Machine-learning estimates, not calculations

Compound, System, Functional, Remark, Result
polar orthorhombic HfO2, 1NN complex of Mn at a site normally held by Hf with substitutional C on the O site, estimated HSE06, shallow levels aren't counted, (+6/+5) level measured from the valence band maximum 0.42 eV
α-Al2O3, Li_Al-Si_Al complex, ML-HSE06, -, binding energy of the pair in charge state +1 0.48 eV